Task: estimate the ML-r2SCAN shifted to the HSE06 gap result for CuLi7N4Ra2 [Imm2, #44].
Answer: static refractive index n(0) 2.5

Q: What does ML-r2SCAN shifted to the HSE06 gap give for Cu6O20RhSr5Y3 [P312, #149]?
A: The static refractive index n(0) is 2.5.

Q: What does ML-r2SCAN shifted to the HSE06 gap give for LiV2F11 [I4/mcm]?
A: The static refractive index n(0) is 1.7.

Task: estimate the ML-r2SCAN+U shifted to the HSE06 gap result for Cs2KMnF6 [I4/m].
Answer: static refractive index n(0) 1.49

Q: What does ML-r2SCAN shifted to the HSE06 gap give for CaNbAsO6 [P312]?
A: The static refractive index n(0) is 2.0.

Q: What does ML-r2SCAN shifted to the HSE06 gap with spin–orbit coupling give for GeS4Y2 [Fd-3m, #227]?
A: The static refractive index n(0) is 2.8.

Q: What does ML-r2SCAN shifted to the HSE06 gap give for Cs2FeO8P4Pt3 [Pmc21, #26]?
A: The static refractive index n(0) is 2.0.

Q: What does ML-r2SCAN shifted to the HSE06 gap give for GaAlTeO6 [P-31c]?
A: The static refractive index n(0) is 1.9.

Q: What does ML-r2SCAN+rVV10 shifted to the HSE06 gap give for O4SiSr2 [Ama2, #40]?
A: The static refractive index n(0) is 1.7.

Task: estimate the ML-r2SCAN shifted to the HSE06 gap result for O3RbSb [P-31c, #163].
Answer: static refractive index n(0) 1.7

Task: estimate the ML-r2SCAN shifted to the HSE06 gap with spin–orbit coupling result for Rb2TeSeBr2O6 [I4/mmm].
Answer: static refractive index n(0) 1.9

Task: estimate the ML-r2SCAN shifted to the HSE06 gap result for AsCaFMg [P4/nmm, #129].
Answer: static refractive index n(0) 2.5

Q: What does ML-r2SCAN+U shifted to the HSE06 gap give for CoFeKO3 [Cmcm, #63]?
A: The static refractive index n(0) is 1.9.

Q: What does ML-r2SCAN+rVV10 shifted to the HSE06 gap give for Bi3GeK3Na2 [Ibca, #73]?
A: The static refractive index n(0) is 3.5.

Q: What does ML-r2SCAN+U shifted to the HSE06 gap give for MgN4O8 [C2]?
A: The static refractive index n(0) is 1.7.

Q: What does ML-r2SCAN shifted to the HSE06 gap give for AlO3Tl [Cmcm, #63]?
A: The static refractive index n(0) is 2.0.

Q: What does ML-r2SCAN+rVV10 shifted to the HSE06 gap give for Ca2Pb8SiTe11 [P21/c, #14]?
A: The static refractive index n(0) is 3.7.

Q: What does ML-r2SCAN shifted to the HSE06 gap give for MgHgO2 [R-3m]?
A: The static refractive index n(0) is 2.1.

Q: What does ML-r2SCAN+rVV10 shifted to the HSE06 gap give for As3GdO9 [P21/c, #14]?
A: The static refractive index n(0) is 1.7.

Task: estimate the ML-r2SCAN shifted to the HSE06 gap result for MgSiSr [F-43m, #216].
Answer: static refractive index n(0) 3.6

Q: What does ML-r2SCAN+rVV10 shifted to the HSE06 gap give for Br12Cs3Pd2Rb [Fm-3m, #225]?
A: The static refractive index n(0) is 2.3.

Q: What does ML-r2SCAN shifted to the HSE06 gap with spin–orbit coupling give for Cs2LaO6Pu [Pc, #7]?
A: The static refractive index n(0) is 2.1.

Task: estimate the ML-r2SCAN shifted to the HSE06 gap result for CdKLiO2 [C2/m, #12].
Answer: static refractive index n(0) 1.8

Q: What does ML-r2SCAN+rVV10 shifted to the HSE06 gap give for C16H16N2S3 [P-1, #2]?
A: The static refractive index n(0) is 1.9.